Surrogate-model predictions

formula  symmetry  system  functional  remark  result
hexagonal La₂O₃  -  (Ca_La + Ca_La) complex  ML-estimated hybrid DFT (HSE06)  shallow levels aren't counted  transition level above valence band (0/-2) 0.97 eV
MgO  -  (Mn_Mg + Fᵢ) complex  ML-hybrid DFT (HSE06)  shallow levels aren't counted  transition level above valence band (-1/-2) 6.1 eV
h-BN  P6₃/mmc  copper on the boron site neighboring phosphorus on the nitrogen site  ML-hybrid DFT (HSE06)  shallow levels aren't counted  transition level above valence band (0/-1) 2.78 eV
zircon-type HfSiO₄  -  (Fe_Si + Mg_Si) complex  estimated hybrid DFT (HSE06)  shallow levels aren't counted  transition level above valence band (-2/-3) 2.68 eV
HfO2  Pca21  Mo on Hf's site next to Sr on Hf's site  ML-hybrid DFT (HSE06)  shallow levels aren't counted  transition level above valence band (-4/-5) 5.55 eV
Si  -  (Te_Si + Coᵢ) complex  ML-predicted hybrid DFT (HSE06)  shallow levels aren't counted  transition level above valence band (+3/+2) 0.13 eV
cubic Sc₂O₃  Ia3̄  (Mo_Sc + Liᵢ) complex  surrogate hybrid DFT (HSE06)  shallow levels aren't counted  transition level above valence band (+1/0) 4.62 eV
cubic BAs  F-43m  Al on B's site next to Be on B's site  surrogate hybrid DFT (HSE06)  shallow levels aren't counted  transition level above valence band (0/-1) 0.12 eV
AlN  -  (As_Al + Br_N) complex  estimated hybrid DFT (HSE06)  shallow levels aren't counted  transition level above valence band (+2/0) 3.61 eV
corundum (Al₂O₃)  -  (Hf_Al + Clᵢ) complex  estimated hybrid DFT (HSE06)  shallow levels aren't counted  transition level above valence band (+2/+1) 2.61 eV
zinc-blende GaSb  F-43m  Cu on Ga's site next to Te on Sb's site  ML-hybrid DFT (HSE06)  shallow levels aren't counted  transition level above valence band (0/-1) 0.06 eV
4H-SiC  -  (Pt_C + Fᵢ) complex  ML-hybrid DFT (HSE06)  shallow levels aren't counted  transition level above valence band (+1/0) 1.24 eV